Estimates, from a fitted model

Table. ML-estimated volume per atom [Å³].
cesium potassium silver oxide (Cs0.4K0.6AgO), 23.7
SiH7Cd3BrO (P21/c), 14.76
Na2FeAgC6O6, 15.19
silver cobalt tungsten oxide (Ag4CoW4O15), 13.02
CoF3H6NOS2, 10.53
Ta3H9Cl4Br3O4, 16.53
intermetallic IrZn13, 14.67
Na2EuNb5O15, 12.13
MgBPO5, 10.38
Cs2HfMo2.9Br0.1O12, 18.54
iron nickel phosphide (FeNiP2) (P-3m1, trigonal), 11.96
H4GeAl6BrNO2, 14.63
technetium phosphide (TcP3), 15.11
rubidium sodium gadolinium chloride (Rb2NaGdCl6), 29.9
KC5O4N2H6Cl, 11.41
strontium cadmium arsenide (Sr2Cd2As3), 26.3